A fitted model's guesses for possibly hypothetical materials (not simulated directly)

With ML-r²SCAN, we obtain for the HfNbN (001) surface (space group No. 129) a work function of 2.94 eV. Calculations on a Ta₃La gate on SiO₂ with ML-r²SCAN (remark: a learned potential made the glass) yield a work per unit area to separate the interface without relaxation of 2.12 J m⁻². With ML-HSE06, we obtain for an indium interstitial in InGa₁₅N₁₆ (space group No. 217) (remark: further charges may be stable) a (+1/0) donor level above the valence band of 2.74 eV. Calculations on CdBeTe2 (space group I-42d) with ML-HSE06 yield an electron effective mass of 0.34 m0.